Output of a DFT surrogate for known or invented materials (not simulated directly)

ML-r²SCAN run on Y8Ga3Te4Se [R-3m, rhombohedral] finished: electrical resistivity at 300 K = 62 micro-ohm cm